Within an ML model of a dielectric-dependent hybrid + spin-orbit coupling, β-Al0.5In0.5GaO3/β-AlIn0.25Ga0.75O3 on β-Ga2O3(010) (remark: this method failed a lab check) is found to have a ΔE_v (β-Al₀.₅In₀.₅GaO₃ relative to β-AlIn₀.₂₅Ga₀.₇₅O₃) of 0.29 eV.
Within ML-r²SCAN, Y₄PdGa₁₂ (Im-3m, cubic) is found to have a Drude plasma frequency of 3.50 eV.
A N vacancy (V_{N}) in C₆Li₄CsNO₃ (P2₁/c, monoclinic) was studied in ML-DD-RSH-CAM (remark: further charges may be stable), where its trap level E_t − E_v (0/+) equals 3.20 eV.
a β-Al₀.₅In₀.₂₅Ga₁.₂₅O₃/β-(AlₓGa₁₋ₓ)₂O₃ (x = 0.375) heterostructure, coherently strained to (−201)-oriented β-Ga₂O₃ was studied in an ML model of a dielectric-dependent hybrid + spin-orbit coupling (remark: this method failed a lab check), where its ΔE_v (β-Al₀.₅In₀.₂₅Ga₁.₂₅O₃ relative to β-Al₀.₇₅Ga₁.₂₅O₃) equals 0.26 eV.
Within ML-r²SCAN, Ni2Cu2Co3Sn (Pn-3m) is found to have a shear modulus of elasticity of 60 GPa.
a two-layer LaPSe₄ slab was studied in ML-r²SCAN+rVV10 (remark: this method failed a lab check), where its work of separation equals 0.251 J/m2.
Cr₂AlC(0001) deposited on SrY₂O₄(101), coincidence cell 3 was studied in ML-r²SCAN+rVV10 (remark: this method failed a lab check), where its work of separation equals 1.53 J/m2.
Within ML-r²SCAN, Zr₃Ti₂Cu₃ (Immm, orthorhombic) is found to have an E_f of -0.07 eV per atom.
Within ML-r²SCAN+rVV10 with HSE06 band edges, Fm-3m BaSe(100) on P41212 SiO2(100) is found to have a ΔE_v (BaSe relative to SiO₂) of 2.93 eV.
Within ML-r²SCAN, V₁₆Hg₇WGe₈O₃₂ (P1, triclinic) is found to have a predicted VBM–CBM gap of 0.00 eV.
Zr₂Sc₁₅NbCu₁₂ (0 0 1) (P4/mmm, tetragonal) was studied in an ML model of the study of adsorption in HSE06 (starting from r²SCAN's structures), where its energy of adsorption of HCOO from the Heyd–Scuseria–Ernzerhof (HSE06) functional equals -3.64 eV.
Within ML-r²SCAN+U, Sn₅O₉ (P-1, triclinic) (remark: without LO-TO splitting) is found to have a highest-frequency Γ mode without LO–TO splitting of 734 cm⁻¹.
Within ML-r²SCAN, Sc₃RuAg₃Si₂ (P-62m, hexagonal) is found to have an incompressibility of 115 GPa.
Within ML-r²SCAN+rVV10, a-Ge₀.₇W₀.₁₅Zn₀.₁₅O₂ (remark: a learned potential made the glass) is found to have an elastic modulus of 46.4 GPa.
Ra₄CaZr₅O₁₅ (P4/m, tetragonal) was studied in ML-r²SCAN, where its m_h* equals 2.63 mₑ.
amorphous SiO₂/HfO₂ with a mixed-oxide dipole layer (50% Al, 50% Y) was studied in ML-r²SCAN (remark: a learned potential made the glass; this method failed a lab check; the HfO2 is largely crystalline), where its threshold voltage shift equals -0.171 V.
Within ML-r²SCAN, amorphous SiO₂/HfO₂ with a mixed-oxide dipole layer (75% Cs, 25% Na) (remark: a learned potential made the glass; this method failed a lab check; the HfO2 is largely crystalline) is found to have a threshold voltage shift of -2.174 V.
Ta2CuAl3 (P63/mmc) was studied in ML-r²SCAN (remark: without LO-TO splitting), where its highest-frequency Γ mode without LO–TO splitting equals 475 cm⁻¹.
Ni₄PdCu (1 0 0) (C2/m, monoclinic) was studied in ML-RPBE, where its OOH adsorption energy (RPBE) equals 3.44 eV.
Within ML-r²SCAN+rVV10, Pnma MoO3(100) on P-3m1 SnSe2(0001) (remark: this method failed a lab check) is found to have a work of separation of 0.20 J/m2.
BeAsF5 (C2/c) was studied in ML-r²SCAN, where its E_f equals -2.72 eV per atom.
Within ML-r²SCAN, K₂ZnP₄O₁₂ (Ima2, orthorhombic) is found to have an optical dielectric constant of 2.41.
Within ML-r²SCAN+rVV10, amorphous Hf59B28Ti13 oxide (remark: a learned potential made the glass) is found to have a material density of 7.05 g/cm3.
the interface between MgCu₂ and Ge(110) was studied in ML-r²SCAN, where its interface energy equals 0.61 J/m2.
Within ML-HSE06, SrCa₃GeI₂Cl₂ (0 1 0) (C2/c, monoclinic) (from the bulk band edges) is found to have an ionisation energy of 3.35 eV.
Within ML-r²SCAN, a dilute solid solution of gallium in bcc titanium is found to have a ΔH_sol (elemental solute reference) of -1.21 eV.
Within ML-r²SCAN, AuSn3Se2 (P4/nmm) is found to have a Drude plasma frequency of 4.73 eV.
Ag(111)/single-layer ZrSe₂ was studied in ML-r²SCAN+rVV10 with HSE06 band edges (remark: this method failed a lab check), where its Schottky barrier to the conduction band equals 0.21 eV.
a-Zr₀.₆₅Al₀.₂₈Na₀.₀₇O₁.₇₅₅ was studied in ML-r²SCAN with HSE06's shift (remark: a learned potential made the glass; this method failed a lab check), where its predicted Tauc band gap equals 5.29 eV.
amorphous As55Sr45 oxynitride with 25% N was studied in ML-r²SCAN (remark: a learned potential made the glass), where its predicted band gap including tail states equals 2.74 eV.
Zr₀.₄₆Al₀.₃₃B₀.₂₁ metallic glass was studied in ML-r²SCAN (remark: a learned potential made the glass; the modulus is about 15% above a fully relaxed glass's), where its elastic modulus equals 127 GPa.
a Zn₀.₉₃₇₅Cd₀.₀₆₂₅S₀.₆₂₅Te₀.₃₇₅/Al₀.₇₅Ga₀.₂₅As₀.₃₇₅P₀.₆₂₅ heterostructure, coherently strained to (001)-oriented In₀.₂₅Al₀.₇₅P was studied in ML-HSE06 + spin-orbit coupling (remark: this method failed a lab check), where its ΔE_v (Zn₀.₉₃₇₅Cd₀.₀₆₂₅S₀.₆₂₅Te₀.₃₇₅ relative to Al₀.₇₅Ga₀.₂₅As₀.₃₇₅P₀.₆₂₅) equals 0.25 eV.